Crystal, Space group, Case, Theory, Remark, Result
VSi-terminated A15-structured V₃Si (001) with an Ir (111) overlayer, -, -, ML-r²SCAN+rVV10, this method failed a lab check, work of separation W_sep 5.4 J/m2
LiPbYS₃, P2₁/c, -, ML-HSE06 with spin-orbit coupling, -, estimated bandgap 2.3 eV
BaBi₂O(BO₃)₂, P6₃/m, -, ML-DFT-r2SCAN, -, ΔEf -2.2 eV per atom
N10H17, P-1, (11-1) surface, ML-r²SCAN+rVV10, -, ionization potential 4.4 eV
Sr6Ce9Y15Zn30Mo5N8, P3, -, ML-DFT-r2SCAN, -, modulus of rigidity 37 GPa
BaSrLiInGe₂, P2₁/c, (112̄) surface, ML-DFT-r2SCAN, -, surface energy per unit area 0.7 J/m2
Mg5Al2Cu5Ni4Pd4, R3m, -, ML-r²SCAN+rVV10, -, ΔEf -0.3 eV per atom
K₆Bi₂O, R3̄, -, ML-r²SCAN+rVV10, -, estimated bandgap 0.4 eV
Ga(OH)3, R-3, "(01-15) surface, from the bulk band edges", ML-DFT-r2SCAN, -, ionization potential 7.7 eV
Pt2Au3Ge, Cmmm, -, ML-DFT-r2SCAN, -, ΔEf -0.1 eV per atom
NaZn₂AlTe₄, I4̄, "(211) surface, from the bulk band edges", ML-r²SCAN+rVV10, -, ionization potential 5.4 eV
amorphous Nb65Bi35 oxide, -, -, ML-r²SCAN+rVV10, a learned potential made the glass, formation energy relative to the pure elements -2.5 eV per atom
Ti₁₃Fe₂, P1̄, -, ML-DFT-r2SCAN, -, plasma energy ħω_p 1.8 eV
Mg5Te4S, Cmc21, (111) surface, ML-DFT-r2SCAN, -, ionization potential 6.0 eV
Ba₄SrYTaWO₁₂, P1̄, -, ML-r²SCANh, -, estimated bandgap 4.1 eV
Ca₃MoO₆, P2₁/c, (001) surface, ML-DFT-r2SCAN, -, ionization potential 5.2 eV
Fe, P63/mmc, dilute In solute, ML-DFT-r2SCAN, -, dissolution energy from the elemental solute 0.9 eV
CaAgAsO4, Pnma, interstitial Cu, "an ML model of the study of a defect (r²SCAN, against HSE06's band edges)", further charges may be stable, ΔEf of the defect at midgap under optimal growth conditions for its formation 1.5 eV
CdZnSn₂N₄, Pmn2₁, -, ML-DFT-r2SCAN, -, "average lattice thermal conductivity κL at 300 K without isotope scattering (Boltzmann transport equation, r2SCAN) 33 W/m-K"
TbHg (100)/HfGeTe₄ (010), -, -, ML-r²SCAN+rVV10 with HSE06 band edges, this method failed a lab check; 4f levels left out, n-type Schottky barrier height 0.2 eV
Sr₃P₄ (100)/Ba₂SnO₄ (001), -, -, ML-r²SCAN+rVV10, this method failed a lab check, work of separation W_sep 0.6 J/m2
MgCuGe₂As₄, I4̄, -, ML-DFT-r2SCAN, -, plasma energy ħω_p 3.0 eV
cesium trichlorogermanate, R3m, (101̄4) surface, ML-r²SCAN+rVV10, -, surface energy per unit area 0.2 J/m2
PdTe₂/1L WSSe (S side down) junction, -, -, ML-r²SCAN+rVV10 with HSE06 band edges, this method failed a lab check, n-type Schottky barrier height 0.8 eV
NiLa on amorphous ZrO2 with 4.5 O/nm² between them, -, -, ML-DFT-r2SCAN, a learned potential made the glass; this method failed a lab check, EWF 3.5 eV
Pr₄Bi₂S, I4/mmm, (112) surface, ML-RPBE, -, N adsorption energy (RPBE) -1.7 eV
Co₃Pt₇, P4/mmm, -, ML-DFT-r2SCAN, -, incompressibility 245 GPa
TiFeRuSi, F-43m, "Ag on Si's site, in the growth that favours it most", ML-r²SCAN with HSE06 band edges, further charges may be stable, E_form (EF at midgap) 2.2 eV
Cs₃Sc₃PaSe₈, R3̄m, Cs antisite on the Sc site, ML-DFT-HSE06, further charges may be stable, (+1/0) charge transition level above the VBM 0.3 eV
Hf2GeSi, P21/m, "Ge and Si on each other's sites, charge: 0", ML-DFT-r2SCAN, -, energy cost of swapping two nearby atoms 0.1 eV
Ti₄MgSn, C2/m, -, ML-DFT-r2SCAN, -, ΔEf -0.2 eV per atom
SrCrTiPt2, I-4m2, -, ML-DFT-r2SCAN, -, plasma energy ħω_p 2.7 eV